Surrogate-model predictions

Formula; Functional; Remark; Work of separation [J/m²]
Tl(0001) on TiSi-ended Ti5Si3(0001) (Mn5Si3 structure); estimated r2SCAN+rVV10; this method has passed no lab check, and failed one on pairs that react; 1.42